Neural-network predictions.

Compound	Space group	System	Method	Remark	Result
tetragonal barium mercury fluoride (BaHg$_{2}$F$_{6}$)	I4/mmm	-	ML-r2SCAN+U	-	formation energy -2.5 eV/atom
hexagonal iron gallium boride (Fe$_{6}$Ga$_{2}$B)	P$\bar{6}$2m	-	ML-PBEsol	-	resistivity at 300 K 21 μΩ cm
InGaP (In fraction 0.5)/AlP heterojunction on GaP(110)	-	-	ML-HSE06 with spin–orbit coupling	this method failed a lab check	hole barrier from the first layer into the second 0.9 eV
R-3m Bi3Se4(0001) on Fm-3m PbS(110)	-	-	ML-r2SCAN+rVV10	this method failed a lab check	work of separation 0.4 J/m²
a-B$_{17}$Cu$_{60}$Ge$_{23}$ (ρ = 2.455 g/cm³)	-	-	ML-r2SCAN	a learned potential made the glass	static dielectric constant 18
a-GeSiO$_{x}$N$_{y}$ (Ge:Si = 89:11, O:N = 64:36)	-	-	ML-r2SCAN with HSE06's shift	a learned potential made the glass; this method failed a lab check	estimated Tauc gap 3.6 eV
In0.0625Al0.9375As/In0.75Ga0.25As0.3125P0.6875 on AlAs0.375Sb0.625(001)	-	-	ML-HSE06 with spin–orbit coupling	this method failed a lab check	electron barrier from the first layer into the second -0.5 eV
tetragonal Os-Pt-Zn compound Os$_{5}$PtZn$_{4}$	P4/mmm	-	ML-r2SCAN	-	plasma frequency 5.3 eV
tetragonal sodium bismuth telluride (NaBiTe$_{2}$)	I4$_{1}$/amd	Bi and Na on each other's sites, charge: 0	ML-r2SCAN	-	energy to exchange two nearby atoms 0.5 eV
a-Al$_{0.77}$Hf$_{0.11}$Y$_{0.12}$O$_{1.555}$	-	-	ML-r2SCAN with HSE06's shift	a learned potential made the glass; this method failed a lab check	estimated Tauc gap 5.9 eV
Na2CrF5	R3	-	ML-r2SCAN+U	-	formation energy -3.1 eV/atom
monoclinic Y-Pt-Mg compound Y$_{3}$Pt$_{4}$Mg$_{2}$	C2/m	-	ML-r2SCAN	-	formation energy -1.1 eV/atom